Predictions of a model fitted to DFT for materials that may not exist.

Compound, Symmetry, Method, C66 [GPa]
CsAuGeSe3, C2/m, ML-r²SCAN, 5.8
AuPt2Ag9Hf8Y4, "P4/mmm, no. 123", ML-r²SCAN, 51.5